Approximate values from a learned model for real and hypothetical materials.

With ML-r²SCAN, we obtain for amorphous Si68Ti32 oxide (remark: a learned potential made the glass) a total dielectric constant (electronic + ionic) of 6.4.

Calculations on amorphous P48Si44Mg8 oxide with ML-r²SCAN (remark: a learned potential made the glass) yield a total dielectric constant (electronic + ionic) of 4.4.

Calculations on amorphous Ge<sub>48</sub>As<sub>20</sub>Se<sub>32</sub> with ML-r²SCAN (remark: a learned potential made the glass) yield a total dielectric constant (electronic + ionic) of 20.

Calculations on amorphous Ni<sub>6</sub>B<sub>59</sub>P<sub>35</sub> (mass density 3.109 g cm⁻³) with ML-r²SCAN (remark: a learned potential made the glass) yield a total dielectric constant (electronic + ionic) of 19.